Predictions of a model fitted to DFT for materials that may not exist (not calculations):

SnGeS4 (Pmm2), at 300 K by ML-r²SCAN+rVV10 => 50% quantile of the κL-weighted phonon frequency distribution 58 cm^-1